Values estimated by a neural network for real and hypothetical materials.

When monoclinic AlCdAsSe (C2) is calculated with ML-HSEsol, the electronic dielectric constant is 7.20.